ML estimates for real and hypothetical materials (not first-principles results).

Crystal; Method; Remark; Effective work function [eV]
crystalline Ir3Ta deposited on amorphous HfO2; ML-r2SCAN; "a learned potential made the glass; this method failed a lab check"; 4.5